Machine-learning estimates, not calculations

crystal & functional & interface separation energy [J/m^2] \\
\hline
CsAgO (101) on top of CrCl$_{3}$ (0001) & ML-estimated r2SCAN+rVV10 & 0.16 \\